Estimated by a model fitted to DFT

1. tetragonal Cu2WS4(001)/chalcopyrite CuAlTe2(001) junction: estimated r²SCAN+rVV10 work of separation 0.17 J/m²
2. orthorhombic ZrSi(001)/rhombohedral BaSnF6(01-12) junction: estimated r²SCAN+rVV10 (remark: this method failed a lab check: work of separation) work of separation 1.71 J/m²
3. Fm-3m Rb2S(111) on Pm-3m Ca3SnO(110): estimated r²SCAN+rVV10 work of separation 0.6 J/m²
4. orthorhombic BaTiO3(010)/tetragonal BaHfN2(001) junction: estimated r²SCAN+rVV10 work of separation 0.7 J/m²
5. cubic FeRh(111)/cubic RuAl(110) junction: estimated r²SCAN+rVV10 work of separation 3.86 J/m²
6. fcc Al(111)/orthorhombic Cu2GeTe3(010) junction: estimated r²SCAN+rVV10 work of separation 0.86 J/m²
7. orthorhombic FeAl3Si2(001)/tetragonal Ba2ZnN2(001) junction: estimated r²SCAN+rVV10 (remark: this method failed a lab check: work of separation) work of separation 2.81 J/m²
8. tetragonal LaOF(100)/monoclinic Al2O3(100) junction: estimated r²SCAN+rVV10 work of separation 1.01 J/m²
9. AlB2-type YSi2(11-20)/β-PbF2(110) junction: estimated r²SCAN+rVV10 (remark: this method failed a lab check: work of separation) work of separation 0.71 J/m²
10. orthorhombic Nb3B4(001)/monoclinic Pt3Si(110) junction: estimated r²SCAN+rVV10 work of separation 4.46 J/m²
11. orthorhombic Mo2C(010)/orthorhombic W2C(010) junction: estimated r²SCAN+rVV10 work of separation 7.52 J/m²
12. cubic V3Sb(111)/hexagonal WSe2(0001) junction: estimated r²SCAN+rVV10 (remark: this method failed a lab check: work of separation) work of separation 1.17 J/m²
13. C2/m TaSb2(001) on C2/m ZnV2O6(10-1): estimated r²SCAN+rVV10 (remark: this method failed a lab check: work of separation) work of separation 2.08 J/m²
14. hexagonal LaGa2(0001)/orthorhombic KAs(010) junction: estimated r²SCAN+rVV10 (remark: this method failed a lab check: work of separation) work of separation 0.61 J/m²
15. cubic C(110)/fergusonite GdNbO4(010) junction: estimated r²SCAN+rVV10 work of separation 1.23 J/m²
16. cubic CoCr2O4(110)/cubic MgAl2O4(110) junction: estimated r²SCAN+rVV10 work of separation 4.65 J/m²
17. tetragonal Hf3Ge(100)/tetragonal SrTiN2(001) junction: estimated r²SCAN+rVV10 (remark: this method failed a lab check: work of separation) work of separation 2.12 J/m²
18. hexagonal Pt2B(0001)/AlB2-type ThNi2(10-10) junction: estimated r²SCAN+rVV10 work of separation 3.94 J/m²
19. tetragonal TiSb2(110)/orthorhombic ZrSi(001) junction: estimated r²SCAN+rVV10 work of separation 2.11 J/m²
20. P42/ncm AuBr(001) on Cmce Ba2PdF6(100): estimated r²SCAN+rVV10 work of separation 0.17 J/m²
21. β′-NbRu(101)/CaCu5-type ThIr5(0001) junction: estimated r²SCAN+rVV10 work of separation 5.75 J/m²
22. BaO-terminated BaSnO3(001) with an Al3Sc(111) overlayer: estimated r²SCAN+rVV10 (remark: this method failed a lab check: a work of adhesion's change between two substrates) work of separation 0.92 J/m²
23. tetragonal Zr2Ni(110)/rhombohedral TlBiTe2(01-12) junction: estimated r²SCAN+rVV10 (remark: this method failed a lab check: work of separation) work of separation 2.31 J/m²
24. cubic Ca(111)/orthorhombic BiInO3(100) junction: estimated r²SCAN+rVV10 (remark: this method failed a lab check: work of separation) work of separation 2.84 J/m²
25. cubic TiRu(110)/cubic LuMg(100) junction: estimated r²SCAN+rVV10 work of separation 3.29 J/m²
26. MoSi2-type TaNi2(001)/cubic CdTe(111)A junction: estimated r²SCAN+rVV10 (remark: this method failed a lab check: work of separation) work of separation 1.81 J/m²
27. CrB-type TaB(010)/hexagonal Zn(0001) junction: estimated r²SCAN+rVV10 work of separation 3.61 J/m²
28. fcc Cu(100)/monoclinic Ir4Si5(10-1) junction: estimated r²SCAN+rVV10 work of separation 3.22 J/m²
29. Im-3m W(111) on Pm-3m ScAl3(111): estimated r²SCAN+rVV10 work of separation 3.73 J/m²
30. cubic ScPd3(100)/orthorhombic Pb2OClF(010) junction: estimated r²SCAN+rVV10 (remark: this method failed a lab check: work of separation) work of separation 0.94 J/m²
31. cubic V3Sb(100)/tetragonal Zr9S2(001) junction: estimated r²SCAN+rVV10 work of separation 3.86 J/m²
32. hexagonal CaIn2P2(10-12)/ε-ZnO2H2(010) junction: estimated r²SCAN+rVV10 work of separation 1.08 J/m²